ML estimates for possibly hypothetical materials:

With ML-DD-RSH-CAM, we obtain for a C_In center in In₂Si₃O₉ (space group P6₃/m, hexagonal) (remark: further charges may be stable) an ε(0/-) − E_v of 6.52 eV.

With ML-DD-RSH-CAM, we obtain for a V_S center in Zr₂N₂S (space group Immm, orthorhombic) (remark: further charges may be stable) an ε(0/-) − E_v of 2.86 eV.

With ML-r²SCAN, we obtain for Nb on Hf's site in HfO2 (space group P21/c) (remark: further charges may be stable) an ε(0/-) − E_v of 4.29 eV.

Calculations on a Si_O center in kotoite-type trimagnesium diborate with ML-HSE06 (remark: further charges may be stable) yield an ε(0/-) − E_v of 4.18 eV.

Calculations on a C_As center in MgZnSn₂As₄ (space group I4̄, tetragonal) with ML-DD-RSH-CAM (remark: further charges may be stable) yield an ε(0/-) − E_v of 0.01 eV.

With ML-HSE06, we obtain for a Zr_Al center in SrNp₂AlF₁₁ (space group P3̄, trigonal) (remark: further charges may be stable) an ε(0/-) − E_v of 4.37 eV.

With ML-HSE06, we obtain for a Si_P center in LiScBeP₂ (space group P3m1, trigonal) (remark: further charges may be stable) an ε(0/-) − E_v of 0.03 eV.

With ML-HSE06, we obtain for a N_C center in C₁₂H₁₂B₂N₄ (space group P321, trigonal) (remark: further charges may be stable) an ε(0/-) − E_v of 2.42 eV.

With ML-HSE06, we obtain for a V_Ag center in AgPtO₂ (space group C2/m, monoclinic) (remark: further charges may be stable) an ε(0/-) − E_v of 0.16 eV.

Calculations on an O_As center in Ge₂Si₅As (space group P3̄m1, trigonal) with ML-r2SCAN with HSE06 band edges (remark: further charges may be stable) yield an ε(0/-) − E_v of 0.39 eV.

With ML-HSE06, we obtain for a V_Au center in AuCuSiSe₃ (space group Cc, monoclinic) (remark: further charges may be stable) an ε(0/-) − E_v of 0.08 eV.

Calculations on Sn on Sb's site in GaSnSbO6 (space group P-31c) with ML-r2SCAN with HSE06 band edges (remark: further charges may be stable) yield an ε(0/-) − E_v of 1.08 eV.

Calculations on a W_Ti center in Ti₃Sn₇O₂₀ (space group Cmmm, orthorhombic) with ML-HSE06 (remark: further charges may be stable) yield an ε(0/-) − E_v of 3.62 eV.

With ML-r2SCAN with HSE06 band edges, we obtain for a N_O center in bismuth(III) selenite (space group P2₁/c, monoclinic) (remark: further charges may be stable) an ε(0/-) − E_v of 1.54 eV.

With ML-HSE06, we obtain for O vacancy in Mg6Cd4Sn6Pd9O40 (space group C2/m) (remark: further charges may be stable) an ε(0/-) − E_v of 2.44 eV.

Calculations on an O_Te center in AgGaTeSe (space group Cc, monoclinic) with ML-r2SCAN+rVV10 with HSE06 band edges (remark: further charges may be stable) yield an ε(0/-) − E_v of 1.24 eV.